Approximate values from a learned model for possibly hypothetical materials

## AgMg(110) on ThO2(110) (fluorite structure)
ML-r2SCAN+rVV10 with HSE06 band edges results
φ_Bn: 2.28 eV

## Mg2Ca5Sn (Pbam, #55), (010) slab
ML-DFT (r2SCAN) results
work function Φ: 2.88 eV

## orthorhombic AlInN2(010) [wurtzite (10-10)]/tetragonal GeO2(100)
ML-r2SCAN+rVV10 with HSE06 band edges results
VBO (film − the substrate): 2.29 eV

## GaFe5C4 (C2/m)
ML-DFT (PBEsol) results
bulk modulus B_0: 242 GPa

## MgWPd6 (P4/mmm, #123), (110) slab
ML-DFT (r2SCAN) results
work function Φ: 4.37 eV

## Si30H10O2N10Sn12 (P-1), (100) surface
ML-r2SCAN+rVV10 results
surface energy γ: 0.43 J/m2

## La2Au4Al3Sn (P-3m1, #164)
ML-DFT (r2SCAN) results
ω_p: 4.37 eV

## AgPd2Al5O10H2 (R-3m, #166), (0001) slab
ML-RPBE results
E_ad of O using RPBE: 2.75 eV

## fcc In, dilute Ti impurity
ML-DFT (r2SCAN) results
solution enthalpy referenced to the pure solute element: 0.28 eV

## IrFe4Ga (P3m1, #156), (10-10) slab
ML-DFT (r2SCAN) results
surface energy γ: 2.16 J/m2

## TiAl5SnAu3 (R3m, #160), (11-20) slab
ML-DFT (r2SCAN) results
work function Φ: 4.50 eV

## Ca0.5Ba0.5HfO3/Y0.5La0.5LuO3, strained to Ba0.5Sr0.5Hf0.5Sn0.5O3 (001)
an ML model of a dielectric-dependent hybrid + spin-orbit coupling results
remark: this method failed a lab check
VBO (first layer − the second layer): -0.94 eV

## tetragonal InGaSb2(001) [zincblende (100)] on cubic Rb2S(110)
ML-r2SCAN+rVV10 results
remark: this method failed a lab check
W_sep: 0.65 J/m2

## ordered CdSe0.5S0.5 (P-4m2, #115), vanadium substituting for cadmium
ML-hybrid DFT (HSE06) results
remark: further charges may be stable
(+/0) defect level above the top of the valence band: 1.38 eV

## Zn0.5Hg0.5Se/Al0.3125In0.6875P, strained to Si0.21875Ge0.78125 (110)
ML-HSE06 + spin-orbit coupling results
remark: this method failed a lab check
CBO (second layer − the first layer): 0.97 eV

## K2TcBr6 (P-1, #2)
ML-r2SCAN+rVV10 results
bulk modulus B_0: 15.5 GPa

## C8H7BaNO5 (P3, #143)
ML-r2SCAN+rVV10 results
ΔH_f: -0.73 eV/atom

## RbPbVO4 (P21/m, #11)
ML-hybrid DFT (HSE06) results
estimated E_g: 4.57 eV

## TaRh3 contact on Cd2SeTe(110)
ML-r2SCAN with HSE06 band edges results
remark: this method failed a lab check
φ_Bn: -0.14 eV

## Ag2Al2O3S (C2, #5)
ML-DFT (r2SCAN) results
average linear thermal expansivity at T = 300 K: 5.9 10⁻⁶/K

## YSc2Ga6 (P6/mmm)
ML-DFT (r2SCAN) results
estimated E_g: 0.00 eV

## YNi2In2 (C2/m)
ML-DFT (r2SCAN) results
electrical resistivity at 300 K: 15.8 uOhm cm

## TaC contact on ZnO(000-1)
ML-DFT (r2SCAN) results
specific interfacial energy: -1.76 J/m2

## HgCl2 bilayer (space group No. 164)
ML-r2SCAN+rVV10 results
remark: this method failed a lab check
work of separation W_sep: 0.275 J/m2

## Ga4Fe3AgIr13Pt (P3)
ML-DFT (r2SCAN) results
rigidity modulus: 109 GPa

## RaW2O6 (Cmcm, #63), (100) slab
ML-DFT (r2SCAN) results
work function Φ: 3.18 eV

## Mn (P63/mmc, #194), dilute Mo impurity
ML-DFT (r2SCAN) results
solution enthalpy referenced to the pure solute element: 0.16 eV

## PtRu2S6 (P-3, #147)
ML-DFT (r2SCAN) results
estimated E_g: 0.03 eV

## 1L PdSe2/ZrC(100)
ML-r2SCAN+rVV10 with HSE06 band edges results
remark: this method failed a lab check
φ_Bn: 0.86 eV

## HfCl4 (I41/amd, #141), V_{Cl}
ML-r2SCAN+rVV10 with HSE06 band edges results
remark: further charges may be stable
(+/0) defect level above the top of the valence band: 3.90 eV

## Ge31As22Se47 glass
ML-r2SCAN+rVV10 results
remark: a learned potential made the glass
energy of formation: -0.09 eV/atom

## AgPS (Pnma, #62), Br_{S}
ML-DD-RSH-CAM results
remark: further charges may be stable
(0/-) defect level above the top of the valence band: 0.65 eV